Values estimated by a neural network for known or invented materials (not first-principles results):

ML-DFT (r2SCAN) gives amorphous Si68Zr18N14 oxynitride with 31% N (remark: a learned potential made the glass) a static dielectric constant of 8.6.
ML-DFT (r2SCAN) predicts that amorphous Zr53La27Co20 oxide (remark: a learned potential made the glass) has a static dielectric constant of 22.7.
ML-DFT (r2SCAN) gives amorphous Hf₀.₈₄B₀.₁₆O₁.₉₂ (remark: a learned potential made the glass) a static dielectric constant of 16.9.
ML-DFT (r2SCAN) gives amorphous Mo60Ti22Bi18 oxide (remark: a learned potential made the glass) a static dielectric constant of 18.3.